{"formula": "glassy Ga48As13S39 (at.%)", "xc": "ML-r2SCAN+rVV10", "remark": "a learned potential made the glass", "elastic modulus [GPa]": 61}
{"formula": "a-Ca79Mg13Cu8 (at.%)", "xc": "ML-r²SCAN", "remark": "a learned potential made the glass; the modulus is about 15% above a fully relaxed glass's", "elastic modulus [GPa]": 18.8}